Surrogate-model predictions

estimated r²SCAN+rVV10 gives a film of cubic FeNi3(110) on tetragonal MgH2(100) (remark: this method failed a lab check: work of separation) an ideal work of separation of 2.47 J/m^2. estimated r²SCAN+rVV10 predicts that a film of cubic BaO(100) on rhombohedral BaTiO3(11-20) has an ideal work of separation of 0.61 J/m^2. estimated r²SCAN+rVV10 gives a film of hexagonal WB2(0001) on CaCu5-type ThIr5(10-10) an ideal work of separation of 5.53 J/m^2. estimated r²SCAN+rVV10 predicts that a film of cubic CsPbCl3(110) on hexagonal Si3N4(10-10) has an ideal work of separation of 1.03 J/m^2. estimated r²SCAN+rVV10 predicts that a film of D03 Fe3Si(111) on tetragonal TiAl(110) has an ideal work of separation of 3.54 J/m^2. estimated r²SCAN+rVV10 gives a film of body-centered cubic Nb(111) on β-BeO2H2(101) (remark: this method failed a lab check: work of separation) an ideal work of separation of 1.26 J/m^2. estimated r²SCAN+rVV10 predicts that a film of body-centered cubic Nb(110) on monoclinic ScNbO4(010) (remark: this method failed a lab check: work of separation) has an ideal work of separation of 2.13 J/m^2. estimated r²SCAN+rVV10 predicts that a film of tetragonal PdHg(101) on anosovite-type Ta3N5(001) (remark: this method failed a lab check: work of separation) has an ideal work of separation of 1.26 J/m^2. estimated r²SCAN+rVV10 gives a film of orthorhombic V3B4(110) on hexagonal CdS(10-10) (remark: this method failed a lab check: work of separation) an ideal work of separation of 1.41 J/m^2. estimated r²SCAN+rVV10 gives a film of hexagonal La(0001) on columbite-type MgNb2O6(100) (remark: this method failed a lab check: work of separation) an ideal work of separation of 1.57 J/m^2. estimated r²SCAN+rVV10 gives a film of orthorhombic SrCaGe(100) on hexagonal AlN(10-10) an ideal work of separation of 1.54 J/m^2. estimated r²SCAN+rVV10 predicts that a film of monoclinic ZrSe3(001) on rhombohedral NiBr2(0001) has an ideal work of separation of 0.24 J/m^2. estimated r²SCAN+rVV10 predicts that a film of cubic TiC(100) on orthorhombic Fe3Al2Si4(010) has an ideal work of separation of 2.29 J/m^2. estimated r²SCAN+rVV10 gives a film of face-centered cubic Au(100) on hexagonal Y5Ge3(10-10) an ideal work of separation of 3.31 J/m^2. estimated r²SCAN+rVV10 gives a film of Mn5Si3-type Ti5Si3(10-10) on tetragonal MoO2(101) an ideal work of separation of 3.95 J/m^2. estimated r²SCAN+rVV10 predicts that a film of monoclinic TaSb2(001) on t-ZrO2(100) (remark: this method failed a lab check: work of separation) has an ideal work of separation of 2 J/m^2.